{"compound": "Co2Te3O8", "space_group": "C2/c", "system": "at 300 K", "method": "ML-r2SCAN+U", "coherence contribution to lattice thermal conductivity in percent": 14.9}
{"compound": "tetragonal Rb2MgP2O7", "space_group": "P42/mnm, No. 136", "system": "at 300 K", "method": "ML-r²SCAN", "coherence contribution to lattice thermal conductivity in percent": 25.2}
{"compound": "tetragonal Ca(AsF6)2", "space_group": "I-42d, No. 122", "system": "at 300 K", "method": "ML-r²SCAN", "coherence contribution to lattice thermal conductivity in percent": 39.4}
{"compound": "rhombohedral Ca2LaNbO6", "space_group": "R3, No. 146", "system": "at 300 K", "method": "ML-r²SCAN", "coherence contribution to lattice thermal conductivity in percent": 11.0}
{"compound": "NaHoO2", "space_group": "P21/c", "system": "at 300 K", "method": "ML-r²SCAN", "coherence contribution to lattice thermal conductivity in percent": 5.8}
{"compound": "monoclinic AgInOSe", "space_group": "Cc, No. 9", "system": "at 300 K", "method": "ML-r2SCAN+rVV10", "coherence contribution to lattice thermal conductivity in percent": 20.9}
{"compound": "triclinic SrCaCrH2F6", "space_group": "P-1, No. 2", "system": "at 300 K", "method": "ML-r2SCAN+U", "coherence contribution to lattice thermal conductivity in percent": 26.7}
{"compound": "orthorhombic BaPr2Te4", "space_group": "Cccm, No. 66", "system": "at 300 K", "method": "ML-r2SCAN+rVV10", "coherence contribution to lattice thermal conductivity in percent": 12.4}
{"compound": "NiAu2Cl8", "space_group": "C2/c", "system": "at 300 K", "method": "ML-r2SCAN+U+rVV10", "coherence contribution to lattice thermal conductivity in percent": 12.0}
{"compound": "RaMg2V2O8", "space_group": "Cm", "system": "at 300 K", "method": "ML-r²SCAN", "coherence contribution to lattice thermal conductivity in percent": 13.9}
{"compound": "rhombohedral Ba3HoInSe6", "space_group": "R-3c, No. 167", "system": "at 300 K", "method": "ML-r2SCAN+rVV10", "coherence contribution to lattice thermal conductivity in percent": 14.5}
{"compound": "tetragonal HgGaAlTe4", "space_group": "I-4, No. 82", "system": "at 300 K", "method": "ML-r2SCAN+rVV10", "coherence contribution to lattice thermal conductivity in percent": 2.4}